Sn2SbS2I3 in Cmc21, no. 36; ML-r2SCAN+rVV10; ΔHf: -0.4 eV atom⁻¹
AlMgLa3Ca in Pm, no. 6; ML-r2SCAN meta-GGA; shear modulus: 19 GPa
BeH2Br2 in C2/c, no. 15, Br_{i} diffusion, ion charge: -1, path: the easiest; ML-HSE06 on a learned potential's paths; migration energy barrier: 0.3 eV
Si3Ge(112) (P-4m2) [diamond structure (110)] contacted by MoB(001) (I41/amd); ML-r2SCAN+rVV10 with HSE06 band edges (remark: this method failed a lab check); Schottky barrier Φn: 0.3 eV
Ir in Al at 700 K; ML-r2SCAN meta-GGA; intergranular segregation free energy: -0.6 eV
amorphous Si0.6Mg0.28B0.12OxNy (N/(N+O) = 0.2); ML-r2SCAN meta-GGA (remark: a learned potential made the glass); zero-frequency dielectric constant: 6.4
B12Co20Fe40Ni28 glass; ML-r2SCAN meta-GGA (remark: a learned potential made the glass); formation energy relative to the pure elements: 0.0 eV atom⁻¹
Sn2PtFeTa2 in I-42d, no. 122, Cr_{Sn}; ML-DD-RSH-CAM (remark: further charges may be stable); transition level ε(0/-1) measured from the VBM: 0.7 eV
PtK3H5(100) surface in P4/mbm, no. 127; an ML model of the study of adsorption in HSE06+D4 (starting from r2SCAN's structures); energy change on oxygen adsorption using the HSE06 hybrid functional with Grimme's D4 dispersion: 1.5 eV
CrLi4SbO6 in C2, no. 5; ML-r2SCAN+U and HSE06; ion-clamped dielectric constant: 3.5
BaTiSi3O9(11-20) (P-6c2)/BeSe(110) (F-43m) interface; ML-r2SCAN+rVV10 (remark: this method failed a lab check); interfacial work of separation: 0.9 J/m^2
Fe(110) deposited on BN(0001) (layered boron nitride type); ML-r2SCAN+rVV10 (remark: this method failed a lab check); interfacial work of separation: 0.6 J/m^2
Ga2SiS in I-42d, no. 122, N_{Si}, growth conditions giving the lowest defect formation energy; ML-r2SCAN with HSE06 band edges (remark: further charges may be stable); formation energy with the Fermi level at midgap: 2.5 eV
Bi2CdGd3SbO11 in P-1, no. 2, temperature: 300; ML-r2SCAN meta-GGA; average LTC at room temperature excluding isotope scattering, from r2SCAN Boltzmann transport calculations: 1.7 W m-1 K-1
GaCu3Pt4(101) surface in P-42m, no. 111; ML-r2SCAN+rVV10; surface energy: 2.1 J/m^2
Cu4In5Ga in C2/m; ML-r2SCAN meta-GGA; ΔHf: 0.0 eV atom⁻¹
Bi in R-3m, dilute Cr solute; ML-r2SCAN+rVV10; solution energy E_sol (elemental solute reference): 1.6 eV
IrGa on O-terminated diamond(100); ML-r2SCAN with HSE06 band edges (remark: this method failed a lab check); Schottky barrier Φn: 3.4 eV
ErRbS2 in R-3m, no. 166; ML-r2SCAN meta-GGA; low-frequency dielectric constant: 11
Ta5B6 on Ga2AsSb(001); ML-r2SCAN with HSE06 band edges (remark: this method failed a lab check); Schottky barrier Φn: 0.2 eV
Cr3Ti5Se4S12 in R-3m, no. 166; ML-HSE06 hybrid DFT; estimated E_gap: 0.0 eV
C11H9N3 in P-1, no. 2; ML-HSE06 hybrid DFT; ion-clamped dielectric constant: 3.1
GeBi4Te7 in P-3m1, no. 164, Ge_{i} diffusion, ion charge: 2, path: the easiest; ML-r2SCAN+rVV10 on a learned potential's paths; migration energy barrier: 1.0 eV
interface between a-Zn0.9Al0.1O2 and 4H-SiC; ML-r2SCAN with hybrid band edges (remark: a learned potential made the glass; this method failed a lab check); CBO (Zn0.9Al0.1O2 relative to 4H-SiC): -0.8 eV
BrAlCa2O6 in C2/c; ML-HSE06 hybrid DFT; ion-clamped dielectric constant: 3.5
Mo12Al4CoLi3Na12O48(02-21) surface in R-3, no. 148; ML-r2SCAN meta-GGA; surface energy: 0.7 J/m^2
SrHfO3–CaTi0.5Zr0.5O3 heterointerface (substrate: NdScO3(001)); an ML model of a dielectric-dependent hybrid + SOC (remark: this method failed a lab check); valence-band edge of SrHfO3 above that of CaZr0.5Ti0.5O3: -0.3 eV
Sn2Nd2Sr in P4/mbm, no. 127; ML-HSE06 hybrid DFT (remark: 4f levels left out); estimated E_gap: 0.0 eV
Ga4Zr3C6(01-18) surface in R-3m, no. 166; ML-r2SCAN meta-GGA; E_vac − EF: 4.1 eV
Ir2Co2Sc4Ba3 in F-43m, no. 216; ML-r2SCAN+rVV10; estimated E_gap: 0.0 eV
BiZnAsO6(110) surface in P42/mnm, no. 136; ML-r2SCAN meta-GGA; E_vac − EF: 7.0 eV
Pt2Te3 on AlGaN2(10-10); ML-r2SCAN with HSE06 band edges (remark: this method failed a lab check); Schottky barrier Φn: 2.3 eV